Surrogate-model predictions

wurtzite AlN (P63mc), Ag on Al's site next to P on N's site | estimated HSE06 hybrid DFT | binding energy of the complex (Ag_Al^+ + P_N^3+ ⇌ (Ag_Al-P_N)^4+, energy cost of separating the pair) 4.23 eV
hexagonal boron nitride, C at an interstitial site adjacent to a Mg-on-B substitution | estimated HSE06 hybrid DFT | binding energy of the complex (Mg_B^- + C_i^2- ⇌ (Mg_B-C_i)^3-, energy cost of separating the pair) -0.21 eV
diamond-cubic germanium, vacancy-assisted diffusion of substitutional Si on Ge sites, q = -2 | ML-predicted r2SCAN meta-GGA | migration barrier 1.13 eV
zinc blende gallium(III) phosphide, vacancy-assisted diffusion of substitutional Y on Ga sites, q = -3 | ML-estimated r2SCAN meta-GGA | migration barrier 2.31 eV
monoclinic ordered Hf0.5Zr0.5O2 (#7), La-on-Hf substitution adjacent to a Fe-on-Zr substitution, ordered alloy | ML-HSE06 hybrid DFT | binding energy of the complex (Fe_Zr^+ + La_Hf^0 ⇌ (Fe_Zr-La_Hf)^+, energy cost of separating the pair) 0.58 eV
monoclinic HfO2 (P21/c), As on O's site next to La on Hf's site | ML-HSE06 hybrid DFT (remark: shallow levels aren't counted) | (4+/6+) level relative to the valence band maximum 1.01 eV
molybdenite (molybdenum(IV) sulfide) (#194), Ti-on-Mo substitution adjacent to an In-on-Mo substitution | estimated HSE06 hybrid DFT (remark: shallow levels aren't counted) | (2-/-) level relative to the valence band maximum 0.4 eV
4H-carborundum, Se-on-C substitution adjacent to a B-on-C substitution | ML-predicted HSE06 hybrid DFT | binding energy of the complex (B_C^- + Se_C^0 ⇌ (B_C-Se_C)^-, energy cost of separating the pair) 0.31 eV
β-gallia, vacancy-assisted diffusion of substitutional Mo on Ga sites, q = -2 | ML-predicted HSE06 hybrid DFT | migration barrier 2.83 eV
cubic zinc(II) sulfide, Na-on-Zn substitution adjacent to a N-on-S substitution | surrogate HSE06 hybrid DFT | binding energy of the complex (neutral defects, energy cost of separating the pair) 1.28 eV
α-quartz silicon dioxide (#154), Y-on-Si substitution adjacent to a C-on-O substitution | estimated HSE06 hybrid DFT | binding energy of the complex (C_O^2+ + Y_Si^- ⇌ (C_O-Y_Si)^+, energy cost of separating the pair) 4.74 eV
sapphire (aluminium oxide), Cu at an interstitial site adjacent to a B-on-Al substitution | surrogate HSE06 hybrid DFT (remark: shallow levels aren't counted) | (0/+) level's depth below the conduction band minimum 1.96 eV
2H-tungsten(IV) selenide, I-on-Se substitution adjacent to a Ca-on-W substitution | surrogate HSE06 hybrid DFT | binding energy of the complex (Ca_W^0 + I_Se^+ ⇌ (Ca_W-I_Se)^+, energy cost of separating the pair) 0.58 eV
HfSiO4 (I41/amd), P on Si's site next to interstitial Ni | ML-predicted HSE06 hybrid DFT (remark: shallow levels aren't counted) | (2+/3+) level relative to the valence band maximum 1.89 eV
tungstenite (tungsten disulphide) (#194), Mg-on-W substitution adjacent to an In-on-W substitution | estimated HSE06 hybrid DFT | binding energy of the complex (In_W^- + Mg_W^0 ⇌ (In_W-Mg_W)^-, energy cost of separating the pair) 0.65 eV
wurtzite gallium(III) nitride, Te diffusing interstitially, q = 0 | surrogate HSE06 hybrid DFT | migration barrier 1.35 eV